Machine-learning estimates, not calculations

Q: What does ML-predicted r²SCAN+rVV10 give for hcp Os(10-10) deposited on tetragonal LuPO4(100) (remark: this method failed a lab check: work of separation)?
A: The work of separation is 0.87 J/m².

Task: estimate the ML-predicted r²SCAN+rVV10 result for tetragonal FePt(001) deposited on orthorhombic NiGe(001).
Answer: work of separation 3.28 J/m²

Q: What does ML-predicted r²SCAN+rVV10 give for face-centered cubic Ag(110) deposited on cubic K2SnCl6(110) (remark: this method failed a lab check: work of separation)?
A: The work of separation is 0.78 J/m².

Task: estimate the ML-predicted r²SCAN+rVV10 result for SnO2-terminated BaSnO3(001) covered by Rh(111) (remark: this method failed a lab check: a work of adhesion's change between two substrates).
Answer: work of separation 1.98 J/m²

Q: What does ML-predicted r²SCAN+rVV10 give for orthorhombic ZrPtGe(001) deposited on γ′-Cu3Al(001)?
A: The work of separation is 3.04 J/m².

Task: estimate the ML-predicted r²SCAN+rVV10 result for cubic LaRh2(100) deposited on body-centered tetragonal In(001).
Answer: work of separation 2.6 J/m²

Task: estimate the ML-predicted r²SCAN+rVV10 result for monoclinic TaSe3(10-2) deposited on B1 KI(110) (remark: this method failed a lab check: work of separation).
Answer: work of separation 0.2 J/m²

Q: What does ML-predicted r²SCAN+rVV10 give for fluorite-type NiSi2(111) deposited on orthorhombic Ni3B(010)?
A: The work of separation is 4.85 J/m².

Task: estimate the ML-predicted r²SCAN+rVV10 result for L12 NbIr3(110) deposited on cubic ZrIr3(100).
Answer: work of separation 5.95 J/m²

Task: estimate the ML-predicted r²SCAN+rVV10 result for cubic V3Ge(100) deposited on cubic RbCl(100) (remark: this method failed a lab check: work of separation).
Answer: work of separation 0.89 J/m²

Q: What does ML-predicted r²SCAN+rVV10 give for MAX-phase Ti2AlN(0001) deposited on cubic GaSb(111)A (remark: this method failed a lab check: work of separation)?
A: The work of separation is 3.07 J/m².

Q: What does ML-predicted r²SCAN+rVV10 give for α-Ta(100) deposited on tetragonal Ca2ZnN2(001) (remark: this method failed a lab check: work of separation)?
A: The work of separation is 2.4 J/m².

Task: estimate the ML-predicted r²SCAN+rVV10 result for rhombohedral Ni3Se2(11-20) deposited on B2 HoRh(100).
Answer: work of separation 3.42 J/m²

Task: estimate the ML-predicted r²SCAN+rVV10 result for orthorhombic Y4C5(010) deposited on hexagonal Tm(0001).
Answer: work of separation 3.01 J/m²

Q: What does ML-predicted r²SCAN+rVV10 give for tetragonal MgF2(101) deposited on orthorhombic PbBr2(001)?
A: The work of separation is 0.35 J/m².

Task: estimate the ML-predicted r²SCAN+rVV10 result for trigonal Ti2O(01-11) deposited on monoclinic NbSb2(001).
Answer: work of separation 2.79 J/m²

Task: estimate the ML-predicted r²SCAN+rVV10 result for orthorhombic VB(001) deposited on tetragonal BaNb4O6(100).
Answer: work of separation 3.66 J/m²

Q: What does ML-predicted r²SCAN+rVV10 give for rhombohedral PdCoO2(0001) deposited on rhombohedral YOF(0001) (remark: this method failed a lab check: work of separation)?
A: The work of separation is 0.91 J/m².

Task: estimate the ML-predicted r²SCAN+rVV10 result for CsCl-type PrHg(100) deposited on tetragonal MoSi2(110).
Answer: work of separation 2.88 J/m²

Q: What does ML-predicted r²SCAN+rVV10 give for hexagonal Hf(10-11) deposited on cubic InAs(110) (remark: this method failed a lab check: work of separation)?
A: The work of separation is 2.33 J/m².

Q: What does ML-predicted r²SCAN+rVV10 give for Ba(110) on N-ended TaN(11−21) (ε-TaN structure) (remark: this method has passed no lab check, and failed one on pairs that react)?
A: The work of separation is 2.26 J/m².

Task: estimate the ML-predicted r²SCAN+rVV10 result for orthorhombic LaGaO3(100) deposited on cubic CsPbCl3(110).
Answer: work of separation 0.91 J/m²

Q: What does ML-predicted r²SCAN+rVV10 give for tetragonal MnGa(001) deposited on hexagonal WS2(0001) (remark: this method failed a lab check: work of separation)?
A: The work of separation is 1.16 J/m².

Task: estimate the ML-predicted r²SCAN+rVV10 result for Al-terminated V2AlC(0001) covered by Al(111) (remark: this method has passed no lab check, and failed one on pairs that react).
Answer: work of separation 2.26 J/m²